Surrogate-model predictions

- 4H-silicon carbide (P6$_3$mc, no. 186), $\mathrm{B_{Si}}$–$\mathrm{Be_{i}}$: estimated HSE06 binding energy of the complex (E$_F$ at the VBM, positive means attraction) 2.3 eV
- baddeleyite-type hafnia, $\mathrm{Nb_{Hf}}$–$\mathrm{Ti_{Hf}}$: ML-HSE06 binding energy of the complex (($\mathrm{Nb_{Hf}}$-$\mathrm{Ti_{Hf}}$)$^{1-}$ formed from $\mathrm{Nb_{Hf}}^{0}$ + $\mathrm{Ti_{Hf}}^{1-}$, positive means attraction) 0.09 eV
- low quartz (silica), $\mathrm{Mg_{Si}}$–$\mathrm{Sb_{Si}}$: estimated HSE06 binding energy of the complex (($\mathrm{Mg_{Si}}$-$\mathrm{Sb_{Si}}$)$^{1+}$ formed from $\mathrm{Mg_{Si}}^{0}$ + $\mathrm{Sb_{Si}}^{1+}$, positive means attraction) 1.22 eV